Surrogate-model predictions

1. α-quartz GeO2 (P3121), Na on the Ge sublattice next to one Al atom in place of a host Ge atom: estimated HSE06 binding energy of the complex formed via Al_Ge(0) + Na_Ge(+2) → Al_Ge–Na_Ge(+2) 1.64 eV
2. ferroelectric orthorhombic HfO2, manganese atom occupying a hafnium site next to tungsten at a hafnium site: surrogate HSE06 charge-conserving binding energy for Mn_Hf(-3) + W_Hf(-3) → Mn_Hf–W_Hf(-6) -0.86 eV
3. crystalline InGaZnO4, with Ga and Zn ordered in rows, Fe atom at an interstitial site next to a H atom at an interstitial site: estimated HSE06 binding energy with the Fermi level at the conduction band's bottom 0.35 eV
4. wurtzite BeO (P63mc), Li on Be's site next to Na on Be's site: ML-estimated HSE06 (remark: shallow levels aren't counted) location of ε(0/-1) above the valence band edge 1.29 eV
5. rock-salt MgO, As_O-B_Mg complex: surrogate HSE06 (remark: shallow levels aren't counted) CBM-referenced depth of ε(+2/+1) 4.55 eV
6. theta-Al2O3 (C2/m), Ga_Al substitution paired with lithium substituting for aluminum: estimated HSE06 (remark: shallow levels aren't counted) (+1/0) level measured from the valence band maximum 0.48 eV
7. bixbyite In2O3, first-neighbour pair formed by an extra C atom between lattice sites and the In vacancy: ML-estimated HSE06 (remark: shallow levels aren't counted) position of the +3/+2 level above the VBM 1.12 eV
8. litharge-type SnO, nearest-neighbour pair of a single Mg atom replacing Sn and Mg substituting for Sn: estimated HSE06 association energy for Mg_Sn(0) + Mg_Sn(0) → Mg_Sn–Mg_Sn(0) 0.23 eV
9. bixbyite Sc2O3, Sc-site C with an adjacent Sc vacancy carrying total charge -2: estimated HSE06 migration energy 2.62 eV
10. 2H-WSe2 (P63/mmc), Ba atom occupying a W site paired with a Cu atom at an interstitial site: ML-predicted HSE06 binding energy for all-neutral constituents 1.49 eV
11. monoclinic ZrO2, Si replacing an O atom beside Cd replacing a Zr atom: estimated HSE06 (remark: shallow levels aren't counted) transition level above valence band (+4/+2) 2.54 eV
12. diamond, Nb on C's site next to Si on C's site: surrogate HSE06 binding energy evaluated at mid-gap -1.36 eV
13. In0.5Ga0.5As, with In and Ga in alternate (001) planes (the real alloy is mostly random), Be on Ga's site next to Ge on Ga's site: estimated HSE06 association energy for Be_Ga(-1) + Ge_Ga(+1) → Be_Ga–Ge_Ga(0) 0.26 eV
14. SiO2 (P3221), Se migration by the interstitial mechanism, α-quartz, charge +2: surrogate r2SCAN migration barrier 0.62 eV
15. bixbyite Y2O3, extra Cu atom between lattice sites directly beside an extra Cu atom between lattice sites: ML-estimated HSE06 (remark: shallow levels aren't counted) position of the 0/-2 level above the VBM 5.19 eV
16. h-BN, K_B-La_B complex: ML-estimated HSE06 complex binding energy, K_B(0) + La_B(0) → K_B–La_B(0) 2.34 eV